| Formula | Symmetry | Case | Theory | Remark | Result |
|---|---|---|---|---|---|
| GdIrO3 | Fddd | - | ML-HSE06, on the structure from r2SCAN | - | ion-clamped dielectric constant from the HSE06 hybrid functional 6.05 |
| cubic manganese phosphide(1 0 0) surface | Fm$\bar{3}$m | - | ML-r2SCAN | - | electron work function 4.74 eV |
| tetragonal tin | I4$_1$/amd | dilute Pt impurity | ML-r2SCAN | - | ΔH$_{sol}$ (elemental solute reference) -0.53 eV |
| orthorhombic TcOF$_2$ | Pca2$_1$ | - | ML-r2SCAN+rVV10 | - | estimated band gap E$_g$ 1.09 eV |
| film of molybdenum disulfide (0001) (P6$_3$/mmc) on titanium (0001) (P6$_3$/mmc) | - | - | ML-r2SCAN+rVV10 | this method failed a lab check | work per unit area to separate the interface into two free surfaces 2.34 J/m² |
| triclinic Dy$_2$B$_4$O$_9$ | P$\bar{1}$ | - | ML-r2SCAN | - | static dielectric constant κ 10.4 |
| orthorhombic Na$_3$Gd(CO$_3$)$_3$ | Ama2 | - | ML-r2SCAN | without LO-TO splitting | highest Γ-point phonon frequency 1592 1/cm |
| In12Si2GeS12 | P4332 | Si and In on each other's sites, charge: 0 | ML-r2SCAN | - | defect formation energy E$_{form}$ of a closely spaced antisite pair 1.13 eV |